Task: estimate the ML-DFT-r2SCAN result for LaNiO₄ (Cmcm).
Answer: energy of the lowest-lying plasmon 3.1 eV

Task: estimate the ML-DFT-r2SCAN result for Ca6Au5Ge (Immm).
Answer: volume-specific absorption cross-section σ_abs/V of a small sphere in H₂O (700–1350 nm) 4.18 μm²/μm³